Predictions of a model fitted to DFT (not calculations)

Calculations on an Al dopant on a Si site (Al_Si) in triclinic La2 O7 Si2 (space group P1̄) with ML-r2SCAN with HSE06 band edges (remark: further charges may be stable) yield a transition level ε(0/-) measured from the VBM of 1.26 eV.

Calculations on rhombohedral YBaO₃ (yttrium barium oxide) (space group R3) with ML-r²SCAN yield a mean κ_lat at room temperature with no phonon–isotope scattering (r2SCAN phonon BTE) of 2.61 W/mK.

With ML-r2SCAN+rVV10 with HSE06 band edges, we obtain for ZnGeP₂ (101) contacted by Ir₃Si (101) (remark: this method failed a lab check) an n-SBH of 1.21 eV.

With ML-HSE06 with spin–orbit coupling, we obtain for Si0.5Ge0.5/Si0.53125Ge0.46875 on Si0.5Ge0.5(110) (remark: this method failed a lab check) a CBM of Si₀.₅₃₁₂₅Ge₀.₄₆₈₇₅ relative to Si₀.₅Ge₀.₅ of -0.02 eV.